Task: estimate the ML-r²SCAN with HSE06 band edges result for a Ho substitutional on Mg in Ag2MgGeS4 in I-4, No. 82 (remark: further charges may be stable; 4f levels left out).
Answer: transition level above valence band (+1/0) 2.27 eV

Q: What does ML-hybrid DFT (HSE06) give for an O self-interstitial in Li3CdSbO5 in I-4, No. 82 (remark: further charges may be stable)?
A: The transition level above valence band (+1/0) is 1.09 eV.

Task: estimate the ML-r²SCAN with HSE06 band edges result for interstitial Sc in Ca2VO4F in P21/c, No. 14 (remark: further charges may be stable).
Answer: transition level above valence band (+1/0) 4.28 eV

Task: estimate the ML-DD-RSH-CAM result for interstitial O in C12H24MnN10O8 in P-1 (remark: further charges may be stable).
Answer: transition level above valence band (+1/0) 1.73 eV

Q: What does ML-r²SCAN+rVV10 with HSE06 band edges give for a Sr substitutional on Cs in CsLiPbS2 in C2/m, No. 12 (remark: further charges may be stable)?
A: The transition level above valence band (+1/0) is 2.33 eV.

Task: estimate the ML-hybrid DFT (HSE06) result for a Ga antisite on the Mg site in AgMg2GaSe4 in Pmn21, No. 31 (remark: further charges may be stable).
Answer: transition level above valence band (+1/0) 2.42 eV

Task: estimate the ML-hybrid DFT (HSE06) result for an O vacancy in SrLi2Sn2O6 in P4132, No. 213 (remark: further charges may be stable).
Answer: transition level above valence band (+1/0) 2.81 eV

Q: What does ML-hybrid DFT (HSE06) give for a Bi self-interstitial in BiAl3S4 in Cc, No. 9 (remark: further charges may be stable)?
A: The transition level above valence band (+1/0) is 1.34 eV.

Q: What does ML-hybrid DFT (HSE06) give for Ni on Li's site in Li2W2O7 in P-1 (remark: further charges may be stable)?
A: The transition level above valence band (+1/0) is 3.94 eV.

Task: estimate the ML-r²SCAN+rVV10 with HSE06 band edges result for an In vacancy in AgCd2InSe4 in Cm, No. 8 (remark: further charges may be stable).
Answer: transition level above valence band (+1/0) 0.13 eV

Q: What does ML-r²SCAN with HSE06 band edges give for a Sr substitutional on Ag in maricite-type AgMgVO4 (remark: further charges may be stable)?
A: The transition level above valence band (+1/0) is 2.84 eV.

Task: estimate the ML-hybrid DFT (HSE06) result for a Bi self-interstitial in BiGaO3 in C2, No. 5 (remark: further charges may be stable).
Answer: transition level above valence band (+1/0) 3.07 eV